Task: estimate the ML-r2SCAN result for Sr3Si6O12N2 in P-3 (T = 300 K).
Answer: isotopically pure lattice thermal conductivity 2.20 W/(m·K)

Task: estimate the ML-r2SCAN result for Cu2AsPSe3S3F2 in R3m.
Answer: effective hole mass 1.53 mₑ

Task: estimate the ML-r2SCAN+rVV10 result for a stack of two YCl3 monolayers (remark: this method failed a lab check).
Answer: reversible work of separation per unit interface area 0.149 J/m^2

Task: estimate the ML-r2SCAN result for Co in dilute solid solution in body-centered cubic W.
Answer: solution energy relative to the elemental solute 1.19 eV

Q: What does ML-r2SCAN give for K3Zn2HF6 in I4/mmm?
A: The B0 is 58 GPa.

Task: estimate the ML-r2SCAN+rVV10 with HSE06 band edges result for HfS2 monolayer supported on Au (110) (remark: this method failed a lab check).
Answer: n-type barrier height 0.29 eV

Task: estimate the ML-HSE06+SOC result for HgxCd1−xTe (x = 0.125)/MgTe (substrate: CdTe(001)) (remark: this method failed a lab check).
Answer: CBM of MgTe relative to Hg0.125Cd0.875Te 1.20 eV

Q: What does an ML model of the study of adsorption in HSE06 (starting from r2SCAN's structures) give for the (011) surface of Sr2Mn3Ni7Ge12 in P21?
A: The O adsorption energy (HSE06) is -0.12 eV.

Q: What does ML-r2SCAN give for K2Pu2AsS3 in R-3m?
A: The B0 is 43.6 GPa.

Task: estimate the ML-r2SCAN+rVV10 with HSE06 band edges result for CuAu (101) on top of CaMoO4 (001).
Answer: n-type barrier height 0.79 eV

Task: estimate the ML-r2SCAN result for Li and Rb on each other's sites in Rb2LiLaF6 in P21/c (charge: 0).
Answer: antisite pair formation energy (nearby sites) 1.47 eV

Task: estimate the ML-r2SCAN+rVV10 with HSE06 band edges result for I41md NbP(001) on Fd-3m MgAl2O4(110) (remark: this method failed a lab check).
Answer: n-type barrier height 2.96 eV